Values estimated by a neural network for real and hypothetical materials (not simulated directly):

Task: estimate the ML model of the study of a defect (r2SCAN, against HSE06's band edges) result for Al_i in Ge3SiO8 (P3221) (remark: further charges may be stable).
Answer: ΔEf of the defect at midgap under optimal growth conditions for its formation 1.98 eV

Task: estimate the ML-r²SCAN result for potassium aluminum molybdate (KAlMo2O8) (C2/c) (remark: without LO-TO splitting).
Answer: highest Γ-point phonon frequency 1009 cm⁻¹

Q: What does ML-r2SCAN+D4 give for a (110) slab of SiOSe (P212121)?
A: The surface energy per unit area is 0.82 J/m2.

Q: What does ML-r2SCAN+rVV10 with HSE06 band edges give for Mo(110) on HgF2(110) (remark: this method failed a lab check)?
A: The n-type Schottky barrier height is -0.25 eV.

Q: What does ML-r²SCAN give for YCo2RuC (P4/mmm)?
A: The intrinsic resistivity at 300 K is 25.2 micro-ohm cm.

Task: estimate the ML-r²SCAN result for Sm2Zn(SO4)2(SeO3)2 (P-1) (temperature: 300 K).
Answer: monoisotopic lattice thermal conductivity 1.19 W/mK

Task: estimate the ML-HSE06 with spin–orbit coupling result for the Al0.125In0.875Sb/In0.5625Al0.375Ga0.0625Sb interface, coherently strained to (110)-oriented CdTe (remark: this method failed a lab check).
Answer: hole barrier from In0.875Al0.125Sb into In0.5625Al0.375Ga0.0625Sb 0.07 eV

Task: estimate the ML-r2SCAN and r2SCAN+rVV10 result for BaCa7Mg16As16 (P-3m1).
Answer: εs 16.1

Task: estimate the ML-r²SCAN result for a (010) slab of ThAg2N2 (P21/c).
Answer: surface energy per unit area 1.05 J/m2

Task: estimate the ML-r²SCAN result for Co73Fe19Hf8 metallic glass (remark: a learned potential made the glass).
Answer: formation energy relative to the pure elements 0.02 eV per atom

Task: estimate the ML-r2SCAN+rVV10 result for a Bi(0001) coating on rhombohedral MoB2-structured MoB2(10−14) (remark: this method failed a lab check).
Answer: work of separation 1.16 J/m2

Task: estimate the ML-r²SCAN result for iron phosphate (FePO4) (P21/c) (remark: without LO-TO splitting).
Answer: highest Γ-point phonon frequency 1204 cm⁻¹

Q: What does ML-r2SCAN+rVV10 give for a-Ge43Se45S12 (remark: a learned potential made the glass)?
A: The elastic modulus (E) is 25.1 GPa.

Q: What does ML-r²SCAN give for Sc4CoSb (C2/c)?
A: The predicted electronic band gap is 0.00 eV.

Task: estimate the ML-HSE06 result for Na2Cu(CO3)(SO4) (P21/m).
Answer: high-frequency dielectric constant 2.46

Task: estimate the ML model of a dielectric-dependent hybrid with spin–orbit coupling result for the β-Ga1.5Al0.5O3/β-Ga0.75Al1.25O3 interface, coherently strained to (−201)-oriented β-Al0.25Ga1.75O3 (remark: this method failed a lab check).
Answer: electron barrier from β-Al0.5Ga1.5O3 into β-Al1.25Ga0.75O3 0.70 eV

Task: estimate the ML model of a dielectric-dependent hybrid with spin–orbit coupling result for the β-Ga1.25Al0.75O3/β-Al1.25In0.5Ga0.25O3 interface, coherently strained to (−201)-oriented β-Ga2O3 (remark: this method failed a lab check).
Answer: hole barrier from β-Al0.75Ga1.25O3 into β-Al1.25In0.5Ga0.25O3 -0.22 eV

Q: What does ML-r2SCAN with HSE06's shift give for Zn42Ba25As18Sb15 metallic glass (remark: a learned potential made the glass; this method failed a lab check)?
A: The predicted optical band gap (Tauc) is 1.50 eV.

Q: What does ML-r2SCAN+rVV10 give for BiIn2Te4 (I4/m) (remark: without LO-TO splitting)?
A: The highest Γ-point phonon frequency is 184 cm⁻¹.

Task: estimate the ML-r2SCAN+U result for a (100) slab of AgZnFe9F30 (P-1).
Answer: IP 8.32 eV

Q: What does ML-r2SCAN+rVV10 with HSE06 band edges give for LuIr2(100) on SrBi2Ta2O9(100) (remark: this method failed a lab check)?
A: The n-type Schottky barrier height is 0.76 eV.

Q: What does ML-r²SCAN give for the barium–yttrium anti-site defect pair in Ba3YRhO6 (R-3c) (charge: 0)?
A: The ΔE for site exchange of a nearby atom pair is 2.31 eV.

Q: What does ML-r²SCAN give for MnCu4P4 (P4/mmm)?
A: The incompressibility is 107 GPa.

Task: estimate the ML model of the study of a defect (r2SCAN, against HSE06's band edges, with one trapped carrier's self-interaction removed) result for H_i in lithium metaarsenate (LiAsO3) (R-3) (remark: further charges may be stable).
Answer: ΔEf of the defect at midgap under optimal growth conditions for its formation 0.63 eV